Surrogate-model predictions

## 4H-SiC, Ga_C-N_C complex
ML-estimated HSE06 results
binding energy evaluated at the conduction band's bottom: 0.72 eV

## 2H-MoS2 in P63/mmc, nearest-neighbor pair of a Ni_i interstitial and Hf on the Mo site
ML-estimated HSE06 results
binding energy for all-neutral constituents: 1.46 eV